Formula & Method & Remark & Electron barrier [eV] \\
\hline
PdTe2(0001) on a ZnSb2O6(100) substrate & ML-r2SCAN+rVV10 with HSE06 band edges & this method failed a lab check & -0.3 \\
P63/mmc Ti(0001) on C2/c CaAl4O7(110) & ML-r2SCAN+rVV10 with HSE06 band edges & this method failed a lab check & 1.1 \\
Al(111) on a ZnAs(100) substrate & ML-r2SCAN+rVV10 with HSE06 band edges & this method failed a lab check & 0.8 \\
P63/mmc Sr(10-11) on Pm-3m Ca3BiN(110) & ML-r2SCAN+rVV10 with HSE06 band edges & this method failed a lab check & 0.3 \\
ZrRh3(111) on a Ga2AsP(100) [zincblende (110)] substrate, lattice match 2 & ML-r2SCAN+rVV10 with HSE06 band edges & this method failed a lab check & 0.9 \\
P-62m Pd2Si(0001) on C2/m ZnV2O6(201) & ML-r2SCAN+rVV10 with HSE06 band edges & this method failed a lab check & 0.5 \\
Zr(10-11) on a GdScO3(001) substrate, lattice match 2 & ML-r2SCAN+rVV10 with HSE06 band edges & this method failed a lab check; 4f levels left out & 1.9 \\
P63/mmc Tc(10-10) on Fm-3m GeTe(111) & ML-r2SCAN+rVV10 with HSE06 band edges & this method failed a lab check & 0.2 \\